Estimates for ideal, clean interfaces

Compound	Functional	Remark	Work of separation [J/m²]
HfTe2(0001)/AgCd2GaS4(100) interface	surrogate r2SCAN+rVV10	this method failed a lab check: work of separation	0.3
As2Te3(001)/RbYS2(0001) interface	surrogate r2SCAN+rVV10	-	0.3
δ-NbN(100)/CuAu3(100) interface	surrogate r2SCAN+rVV10	-	2
AlB2(10-11)/ZnTiO3(0001) interface	surrogate r2SCAN+rVV10	this method failed a lab check: work of separation	1.3
PrHg(110)/CaMg2Bi2(10-11) interface	surrogate r2SCAN+rVV10	this method failed a lab check: work of separation	1.1
I4/mmm In(101) on Pm-3m Ni3Si(111)	surrogate r2SCAN+rVV10	-	2.3
KAlF4(001)/LiB3O5(100) interface	surrogate r2SCAN+rVV10	-	0.3
AuZn(111)/YOF(01-12) interface	surrogate r2SCAN+rVV10	this method failed a lab check: work of separation	0.8
NbP(001)/AuSn(10-11) interface	surrogate r2SCAN+rVV10	-	3.1
bcc W(110)/MgGeN2(010) interface	surrogate r2SCAN+rVV10	this method failed a lab check: work of separation	2.9
In(001)/ScSi(010) interface	surrogate r2SCAN+rVV10	-	1.5
NiAl(110) in contact with La2O3(0001) (A-type sesquioxide type)	surrogate r2SCAN+rVV10	this method failed a lab check: a work of adhesion's change between two substrates	1.1
Ca3SnO(100)/PbTe(110) interface	surrogate r2SCAN+rVV10	-	0.8
I4/mcm Ta2B(001) on I-42m Cu2ZnSiTe4(001)	surrogate r2SCAN+rVV10	this method failed a lab check: work of separation	3
R-3m As(0001) on P6/mmm HfB2(0001)	surrogate r2SCAN+rVV10	-	2.2
CrO2(100)/BaSb2O6(11-20) interface	surrogate r2SCAN+rVV10	this method failed a lab check: work of separation	1.3
C2/m TiO(20-1) on I4/mcm KN3(001)	surrogate r2SCAN+rVV10	this method failed a lab check: work of separation	1.1
Pd2B(110)/CaPdF6(01-12) interface	surrogate r2SCAN+rVV10	this method failed a lab check: work of separation	1.1
Zr3AlN(010)/Ca(111) interface	surrogate r2SCAN+rVV10	-	2
Mg(0001) in contact with Ta3N5(011) (pseudobrookite type)	surrogate r2SCAN+rVV10	this method failed its lab check	1.3
P63/mmc Tc(0001) on Fm-3m Rh(100)	surrogate r2SCAN+rVV10	-	5.3
Bi2TeO6(010)/SrH2(100) interface	surrogate r2SCAN+rVV10	-	1.4
CuAu3(110)/PtCoO2(01-12) interface	surrogate r2SCAN+rVV10	-	1.7
CuAu(101) on HfGeO4(001) (scheelite structure)	surrogate r2SCAN+rVV10	this method failed a lab check: a work of adhesion's change between two substrates	0.8
YP(100)/InGaAs2(001) [zincblende (100)] interface	surrogate r2SCAN+rVV10	this method failed a lab check: work of separation	1.2
Fe(110) in contact with K-terminated KMgF3(001) (cubic perovskite type)	surrogate r2SCAN+rVV10	this method failed a lab check: a work of adhesion's change between two substrates	0.3
Pnma Sr2Si(100) on P63mc CdBr2(0001)	surrogate r2SCAN+rVV10	-	0.5
Ho(0001)/TaGe2(0001) interface	surrogate r2SCAN+rVV10	-	3.2
F-43m ScPtSb(110) on P4/nmm CaHBr(001)	surrogate r2SCAN+rVV10	-	0.3
Ti(0001)/Mo(110) interface	surrogate r2SCAN+rVV10	-	5.5
R-3 ZnPtF6(01-12) on P3121 AlPO4(0001)	surrogate r2SCAN+rVV10	-	0.9
ZrCl2(0001)/BaHfN2(001) interface	surrogate r2SCAN+rVV10	-	0.3